ML-r2SCAN predicts that a neutral missing hafnium atom (VHf) in Hf3Mn2Ni [No. 123] (hafnium chemical potential at its upper limit) has a formation energy of 3.01 eV.

ML-r2SCAN gives a neutral missing chromium atom (VCr) in CrAsSe [No. 198] (chromium chemical potential at its upper limit) a formation energy of 3.30 eV.